Rough figures, taken from calculations and perturbed at random

Crystal, Space group, Case, Functional, Remark, Result
molybdenite (molybdenum disulfide), P6₃/mmc, Re substituting for Mo next to Se substituting for S, approximate HSE06 hybrid DFT, -, transition level above valence band (+1/0) 0.89 eV
monoclinic hafnium oxide, P2₁/c, Sc substituting for Hf next to Sr substituting for Hf, approximate HSE06 hybrid DFT, the host may rearrange around Sc_Hf–Sr_Hf(-1), transition level above valence band (-1/-3) 1.46 eV
IGZO (InGaZnO₄), P2/m, "W substituting for In, an ordered alloy", approximate HSE06 hybrid DFT, -, transition level above valence band (+2/+1) 2.52 eV
alpha-Al2O3, R-3c, C on O's site next to F on O's site, approximate HSE06 hybrid DFT, C_O–F_O(-1) has rearranged away from the named sites, transition level above valence band (-1/-3) 7.87 eV
diamond cubic silicon, -, substitutional P impurity next to the Si self-interstitial, approximate HSE06 hybrid DFT, P_Si–Si_i(+1) has rearranged away from the named sites; P_Si–Si_i(0) has rearranged away from the named sites, transition level above valence band (+1/0) 0.63 eV
rutile tin dioxide, P4₂/mnm, Ga substituting for Sn next to a missing O atom, approximate HSE06 hybrid DFT, -, transition level above valence band (+2/+1) -0.03 eV
rutile GeO2, P42/mnm, vacancy of Ge next to interstitial H, approximate HSE06 hybrid DFT, v_Ge–H_i can rearrange into a lower defect, transition level above valence band (-2/-3) 2.33 eV
β-gallium oxide, C2/m, Be substituting for Ga next to Li substituting for Ga, approximate HSE06 hybrid DFT, the host may rearrange around Be_Ga–Li_Ga(+2); the host may rearrange around Be_Ga–Li_Ga(+1), transition level above valence band (+2/+1) 0.15 eV
wurtzite aluminum nitride, -, Ga substituting for Al next to a missing N atom, approximate HSE06 hybrid DFT, at or just beyond a band edge in HSE06, transition level above valence band (-2/-3) 5.65 eV
wurtzite gallium nitride, P6₃mc, Ge substituting for Ga next to Mn substituting for Ga, approximate HSE06 hybrid DFT, -, transition level above valence band (+2/+1) 0.39 eV
alpha-quartz silica, P3₂21, B substituting for Si next to a Li interstitial, approximate HSE06 hybrid DFT, the host may rearrange around B_Si–Li_i(-2); some electrons of B_Si–Li_i(-2) may be the host's own; B_Si–Li_i(-2) may not be converged, transition level above valence band (0/-2) 7.48 eV
cubic calcium fluoride, -, Na substituting for Ca next to a missing F atom, approximate HSE06 hybrid DFT, -, transition level above valence band (+1/0) 0.72 eV
baddeleyite (zirconia), -, Cl substituting for O next to a missing O atom, approximate HSE06 hybrid DFT, Cl_O–v_O(+5) may not be converged, transition level above valence band (+5/+3) 0.1 eV
rhombohedral LaAlO3, R-3c, Al vacancy, approximate HSE06 hybrid DFT, -, transition level above valence band (0/-3) 0.77 eV
rutile titanium dioxide, -, missing O atom, approximate HSE06 hybrid DFT, sensitive to the host's soft mode, transition level above valence band (+2/+1) 2.63 eV
hexagonal boron nitride, -, O substituting for N next to Si substituting for B, approximate HSE06 hybrid DFT, -, transition level above valence band (+1/0) 2.56 eV